Estimates for ideal, clean interfaces

Crystal & Theory & Remark & Interface separation energy [J m-2] \\
\hline
Cmcm ZrSi2(010) on P-3m1 Hf2N2S(01-11) & estimated r2SCAN+rVV10 & this method failed a lab check: work of separation & 2.35 \\
MnAs (10-10) grown on Hf5Te4 (110) & estimated r2SCAN+rVV10 & - & 0.98 \\
BaPdS2 (110) grown on CuScO2 (10-10) & estimated r2SCAN+rVV10 & - & 0.45 \\
HfSi (110) grown on LaNi2 (100) & estimated r2SCAN+rVV10 & - & 3.21 \\